Values estimated by a neural network for known or invented materials (not calculations).

ML-r2SCAN meta-GGA run on a-SiO2/a-HfO2 (oxide layer: 50% Eu + 50% Ga) (remark: a learned potential made the glass; this method failed a lab check; the HfO2 is largely crystalline) finished: threshold shift = -0.220 V
ML-r2SCAN meta-GGA run on Tb-Er-Tm compound Tb2ErTm3 in #15 finished: bulk modulus = 42.0 GPa
ML-r2SCAN+rVV10 run on Sr2SiSe4(10-1) surface in #11 finished: ionization energy = 4.44 eV
ML-r2SCAN meta-GGA run on TiSiO3(001) surface in #62 finished: ionization energy = 4.42 eV